At the ML-r²SCAN level, MnSi2PdPt4C (No. 166) shows a perceptual lightness L* of 76.9.